Approximate values from a learned model (not first-principles results).

1. YRh3B2 (P6/mmm): ML-PBEsol+SOC resistivity at 300 K 32.8 μΩ cm
2. Zr3In (Pm-3m): ML-DFT (r2SCAN) resistivity at 300 K 37.1 μΩ cm
3. Ni<sub>9</sub>Cu<sub>2</sub>Zn (#123): ML-DFT (r2SCAN) resistivity at 300 K 4.8 μΩ cm
4. Sc<sub>5</sub>VN<sub>6</sub> (#12): ML-DFT (PBEsol) resistivity at 300 K 49 μΩ cm
5. YNiPt (#189): ML-DFT (PBEsol) resistivity at 300 K 34.6 μΩ cm
6. CaOsSi<sub>3</sub> (#107): ML-DFT (r2SCAN) resistivity at 300 K 36.3 μΩ cm
7. NaPtGa<sub>2</sub>Sn<sub>4</sub> (#123): ML-DFT (PBEsol) resistivity at 300 K 27.7 μΩ cm
8. CrFe<sub>2</sub>Pd<sub>6</sub> (#69): ML-DFT (r2SCAN) resistivity at 300 K 8.7 μΩ cm
9. Ta<sub>6</sub>Sb (#162): ML-DFT (r2SCAN) resistivity at 300 K 101 μΩ cm
10. NaCaCd<sub>2</sub>GeBi (#11): ML-DFT (PBEsol) resistivity at 300 K 72 μΩ cm
11. Hf<sub>2</sub>ZrGe (#63): ML-DFT (r2SCAN) resistivity at 300 K 49 μΩ cm
12. HfSb (#225): ML-DFT (r2SCAN) resistivity at 300 K 32.2 μΩ cm